Estimates, from a fitted model

For each compound: ML-estimated mean atomic volume [Å³]; ML-estimated shear modulus [GPa]
Zn0.8Ca0.2Ni2PH7O9, 8.44 37.8
Cd9Ga2Ag2Se12S, 26.2 16.8
CdP2HF13, 12.99 9.9
Hf7As13, 18.66 71
FePH10O4S2F6, 10.91 10.9
Sr2TiTe4, 32.9 15.2
BaSc3LiS6, 21.1 36.4
(C8H17NH3)2PbCl4 (space group Pbca), 9.95 4.81